Estimates from a network trained on simulations for known or invented materials:

ML-r2SCAN run on MoFe₇Ir₂₄ (No. 139) finished: Young's modulus = 450 GPa